# Estimates from a network trained on simulations for possibly hypothetical materials

Sn4Ge4Te7S (space group Cm) by ML-r²SCAN+rVV10 → second-order elastic constant C11 74 GPa